{"formula": "trigonal ZrSi2Pd5Pt", "sg": "P-3m1, #164", "xc": "ML-r²SCAN", "enthalpy of formation [eV atom⁻¹]": -0.7}
{"formula": "hexagonal MgN4S5", "sg": "P6_3/mmc, #194", "xc": "ML-r2SCAN+rVV10", "enthalpy of formation [eV atom⁻¹]": 0.0}
{"formula": "monoclinic Rb3NpSe4", "sg": "P2/c, #13", "xc": "ML-r2SCAN+rVV10", "enthalpy of formation [eV atom⁻¹]": -1.4}
{"formula": "La2Sc9Al", "sg": "Cmmm", "xc": "ML-r²SCAN", "enthalpy of formation [eV atom⁻¹]": 0.0}